According to ML-r²SCAN shifted to the HSE06 gap, Cu2AgLaF8 in I-4, tetragonal has an Abbe value of 26.2.